A fitted model's guesses.

Formula & Space group & System & Method & Ionization potential (IP) [eV] \\
\hline
Rb2CaUTe4 & P2/m & (001) surface, from the bulk band edges & ML-r2SCAN+rVV10 & 1.91 \\
Co$_{2}$ScSbO$_{6}$ & R3 & (21-31)-oriented surface, from the bulk band edges & ML-HSE & 7.00 \\